ML-r²SCAN with HSE06 band edges predicts that a nickel substitutional on scandium in ScAuSn in F-43m (optimal growth conditions for forming the defect) (remark: further charges may be stable) has an E$_{form}$ (E$_{F}$ at midgap) of 1.51 eV. ML-HSE06 + SOC gives the GaAs/Ga$_{0.5}$In$_{0.5}$As heterojunction (substrate: In$_{0.625}$Al$_{0.375}$As(001)) (remark: this method failed a lab check) a valence band offset E$_{v}$(GaAs) − E$_{v}$(In$_{0.5}$Ga$_{0.5}$As) of 0.18 eV. an ML model of a learned potential predicts that amorphous Ge36Sb16Te39S9 has a density (d) of 5.35 g cm⁻³. ML-r2SCAN predicts that the neutral rhodium vacancy in BaRuRhAs$_{2}$ in I-4m2 (under rhodium-rich conditions) has a formation energy E$_{f}$ of 1.61 eV. ML-r2SCAN predicts that Y$_{11}$Si$_{10}$ in P-6 has a formation energy of -0.85 eV/atom. ML-r²SCAN+rVV10 gives C14H24N2O16Ba2 in P-1 a hole effective mass m$_{p}$* of 14.0 mₑ. ML-r²SCAN+U predicts that Ba$_{4}$Mn$_{3}$TiO$_{12}$ in R-3m has a formation energy of -2.80 eV/atom. ML-r²SCAN+rVV10 with HSE06 band edges gives Al on Si's site in Ag2CdSiTeS3 in Cm (remark: further charges may be stable) an acceptor level (0/−) above E$_{v}$ of 0.10 eV. ML-HSE06 gives a (101)-oriented surface of SrFeF$_{4}$ in I4/mcm (from the bulk band edges) an ionization potential (IP) of 5.54 eV. ML-r2SCAN predicts that a (1-11)-oriented surface of CdNiF$_{4}$ in P1 has an ionization potential (IP) of 7.30 eV. ML-r2SCAN predicts that LaNi$_{4}$Ga in Amm2 has an incompressibility of 135 GPa. ML-r²SCAN with HSE06's shift gives non-crystalline Ge$_{56}$Te$_{25}$Se$_{19}$ (remark: a learned potential made the glass; this method failed a lab check) a predicted optical gap E$_{opt}$ from Tauc extrapolation of 0.43 eV.